Calculated results with some random noise added

Hf0.5Zr0.5O2 in hafnia's polar orthorhombic form, with Hf and Zr in alternate (001) planes, complex of the Y_Zr substitutional defect and the C-on-O substitution at nearest-neighbour separation / approximate HSE06 (remark: C_O–Y_Zr(+5) has rearranged away from the named sites; C_O–Y_Zr(+5) may not be converged; the host may rearrange around C_O–Y_Zr(+3)) / transition level for +5/+3 relative to the VBM: 2.53 eV
wurtzite GaN (space group P63mc), As on N's site next to Mn on Ga's site / approximate HSE06 / +2/+1 level, VBM-referenced: 0.15 eV